Neural-network predictions for real and hypothetical materials.

When the tetragonal KNa(OH)2 (411) surface in I4/mcm is calculated with an ML model of the study of adsorption in HSE06 (starting from r2SCAN's structures), the Ead of H using HSE06 is 0.8 eV.
When the (105) surface of Ta5Si6 in I4/mmm is calculated with ML-r²SCAN, the surface energy σ is 2.1 J/m².
When the ML Sb2Te3/Cu3Au(111) interface is calculated with ML-r2SCAN+rVV10, the unrelaxed work of separation W_sep is 1.0 J/m².
We ran ML-r²SCAN on a dilute Pt solute in cubic Al (aluminum) in Im-3m and found that its solution energy relative to the elemental solute is -2.2 eV.